Machine-learning estimates, not calculations

1. rhombohedral LaAlO3 [R-3c], Br on the O site next to C replacing an O atom: ML-HSE06 (remark: shallow levels aren't counted) +3/+1 level relative to the VBM 2.5 eV
2. monoclinic Ga2O3, complex of Mo at a Ga site and an extra, interstitial O atom: ML-HSE06 (remark: shallow levels aren't counted) ε(+3/+2) − E_V 1.15 eV
3. m-ZrO2, Ta at a Zr site beside Sr at a Zr site: ML-predicted HSE06 (remark: shallow levels aren't counted) thermodynamic -1/-2 level above the valence band 4.95 eV
4. wurtzite ZnO, N on O's site next to interstitial Co: ML-estimated HSE06 (remark: shallow levels aren't counted) thermodynamic +1/0 level above the valence band 1.83 eV
5. β-Si3N4, complex of an extra, interstitial Li atom and an extra, interstitial N atom: ML-estimated HSE06 (remark: shallow levels aren't counted) ε(+1/0) − E_V 1.33 eV
6. 2H-MoS2 [#194], complex formed by vanadium in an interstitial position and H in an interstitial position: ML-estimated HSE06 (remark: shallow levels aren't counted) transition level above valence band (+1/0) 1.05 eV
7. α-quartz silicon(IV) oxide, gallium on the silicon site next to a vanadium interstitial: estimated hybrid DFT (HSE06) (remark: shallow levels aren't counted) (-2/-1) thermodynamic transition level above the valence band edge 7.56 eV
8. InGaZnO4 [P2/m], La on In's site next to interstitial vanadium (V, which isn't a vacancy), an ordered alloy: ML-estimated HSE06 (remark: shallow levels aren't counted) ε(+1/0) − E_v 2.88 eV
9. 2H-AlN, substitutional Y on the Al sublattice paired with Zn substituting for Al: ML-HSE06 (remark: shallow levels aren't counted) transition level above valence band (+1/0) 0.19 eV
10. monoclinic HfO2 [P21/c], nearest-neighbor pair of a manganese atom at an interstitial site and substitutional scandium on the hafnium sublattice: estimated HSE06 (remark: shallow levels aren't counted) transition level above valence band (-1/-2) 4.7 eV
11. cubic Y2O3 [Ia-3], nearest-neighbour pair of one Al atom in place of a host Y atom and the C_Y substitutional defect: estimated HSE06 (remark: shallow levels aren't counted) thermodynamic +3/+2 level above the valence band 0.59 eV
12. Hf0.5Zr0.5O2 in hafnia's polar orthorhombic form, with Hf and Zr in alternate (001) planes, Ca replacing a Hf atom paired with an Y_Zr substitution: surrogate HSE06 (remark: shallow levels aren't counted) transition level for 0/-1 relative to the VBM 0.9 eV
13. diamond-cubic Ge [Fd-3m], Pt_Ge-Cu_i pair: ML-HSE06 (remark: shallow levels aren't counted) +1/0 level, VBM-referenced 0.18 eV
14. 2H-WSe2 [P63/mmc], Si on W's site next to interstitial H: ML-estimated HSE06 (remark: shallow levels aren't counted) thermodynamic charge transition level (0/-1) from the valence band 0.13 eV
15. rutile GeO2 [P42/mnm], extra N atom between lattice sites immediately neighbouring substitutional P on the O site: surrogate HSE06 (remark: shallow levels aren't counted) +4/+2 ionization level above the VBM 1.37 eV
16. zinc-blende BAs, Ga on the As sublattice directly beside substitutional C on the As site: ML-predicted HSE06 (remark: shallow levels aren't counted) -1/-2 thermodynamic level (from VBM) 0.9 eV
17. zircon, ZrSiO4, Cl_O-Re_Si complex: ML-predicted HSE06 (remark: shallow levels aren't counted) -1/-2 charge-state transition energy above the VBM 5.71 eV
18. zinc-blende GaP [F-43m], Mn-on-Ga substitution paired with Mg on the Ga sublattice at nearest-neighbour distance: ML-predicted HSE06 (remark: shallow levels aren't counted) 0/-1 level relative to the VBM 0.06 eV
19. bulk hexagonal BN, nearest-neighbour pair of the Cl interstitial and an extra K atom between lattice sites: surrogate HSE06 (remark: shallow levels aren't counted) ε(+2/+1) referenced to the valence band edge 2.08 eV
20. MgO [Fm-3m], 1NN complex of the Cu interstitial with C occupying one Mg site: ML-predicted HSE06 (remark: shallow levels aren't counted) position of the -2/-3 level above the VBM 5.95 eV
21. diamond cubic Si, complex of an extra, interstitial C atom and a Ni interstitial: surrogate HSE06 (remark: shallow levels aren't counted) 0/-1 level, VBM-referenced 0.98 eV
22. hafnon, HfSiO4, vacancy of Hf next to a vacancy of Si: surrogate HSE06 (remark: shallow levels aren't counted) thermodynamic charge transition level (-5/-8) from the valence band 3.85 eV
23. sinoite (N2OSi2), pair made of a C interstitial defect and a vanadium interstitial defect: ML-predicted hybrid DFT (HSE06) (remark: shallow levels aren't counted) (2+/+) thermodynamic transition level above the valence band edge 1.17 eV
24. cubic diamond (C), interstitial Ni atom directly beside the Ga-on-C substitution: ML-HSE06 (remark: shallow levels aren't counted) transition level above valence band (0/-1) 3.58 eV
25. 4H-SiC [P63mc], Au on Si's site next to Mg on Si's site: ML-predicted HSE06 (remark: shallow levels aren't counted) thermodynamic charge transition level (+1/0) from the valence band 0.22 eV
26. wurtzite BeO [P63mc], first-neighbour pair formed by Ge at a site normally held by Be and substitutional Ge on the Be site: ML-HSE06 (remark: shallow levels aren't counted) thermodynamic charge transition level (+4/+2) from the valence band 3.54 eV
27. hexagonal La2O3, Cl_O-Mg_La pair: surrogate HSE06 (remark: shallow levels aren't counted) transition level above valence band (0/-1) 5.14 eV
28. cubic In2O3, complex of a missing In atom and the In vacancy: ML-predicted HSE06 (remark: shallow levels aren't counted) -1/-3 charge-state transition energy above the VBM 2.29 eV
29. sapphire (aluminum(III) oxide), pair made of aluminum-site hafnium and vanadium at an interstitial site: ML-predicted HSE06 (remark: shallow levels aren't counted) (4+/3+) thermodynamic transition level above the valence band edge 1.74 eV
30. cubic Sc2O3, P on Sc's site next to interstitial H: surrogate HSE06 (remark: shallow levels aren't counted) thermodynamic charge transition level (-1/-3) from the valence band 5.02 eV
31. wurtzite GaN [P63mc], Ag on Ga's site next to Sn on Ga's site: estimated HSE06 (remark: shallow levels aren't counted) E(+1/0) − E_VBM 0.5 eV
32. CuAu-I ordered InGaAs2 [P-4m2], H_i defect with one K atom in an interstitial position as its nearest neighbour, an ordered alloy: estimated HSE06 (remark: shallow levels aren't counted) transition level above valence band (+2/0) 0.55 eV